Calculated results with some random noise added

Substitutional Ti on the Hf sublattice beside a S atom occupying an O site in monoclinic HfO2 was studied in approximate HSE06, where its binding energy (positive if they attract) (S_O(+2) + Ti_Hf(0) → S_O–Ti_Hf(+2)) equals 1.01 eV.